Estimates, from a fitted model

# ML-estimated formation enthalpy [eV/atom]; ML-estimated thermal conductivity k [W m⁻¹ K⁻¹]
CuI2 = -0.23 1.48
Cs2Al3 = -0.10 3.40
Na0.4Cs0.1CoO2 = -1.40 4.43
CdGe2Ni = -0.14 29.2
Zr0.99Nb0.01C0.91 [Fm-3m] = -1.07 34.8
In3Os = -0.09 3.38
Nd2S2O7 = -2.69 2.63
K2TiBr6 (potassium hexabromotitanate) = -1.70 0.61
EuY2 = -0.05 4.54
Cs3Ce3TiSe8 = -1.91 0.59
K2CaH4 = -0.41 3.79
CeCo2Ge = -0.55 12.5
TaCa = 0.17 32.1
SeSiO4 = -1.93 4.31
K2ZnO2 [P21/c, No. 14] = -1.61 2.33
N2WO4 [C2/m, No. 12] = -1.00 2.43